{"compound": "Ca7PSbSn", "space_group": "#194", "method": "ML-DFT-r2SCAN", "largest principal plasma frequency [eV]": 2.08}
{"compound": "GaNi3PdY", "space_group": "#123", "method": "ML-DFT-r2SCAN", "interband ε_2 at 3 eV": 10.7}
{"compound": "PbTl2Br2Cl2", "space_group": "C2/m", "method": "ML-r2SCAN+rVV10", "energy difference between the first and second conduction bands [eV]": 0.69}
{"compound": "H9NZr3", "space_group": "#2", "method": "ML-r2SCAN+rVV10 shifted to the HSE06 gap", "direct absorption edge (α = 1 μm⁻¹) [eV]": 1.90}